| Crystal | Space group | System | Method | Result |
|---|---|---|---|---|
| amorphous silicon strontium oxynitride (Sr/(Si+Sr) = 0.37, N/(N+O) = 0.28) | - | - | an ML model of a learned potential | mass density (ρ) 3.41 g/cm3 |
| TiZr2Sb3 | Cmcm | (001) surface | an ML model of the study of adsorption in HSE06 (starting from r²SCAN's structures) | ΔE_H* (HSE06) -0.78 eV |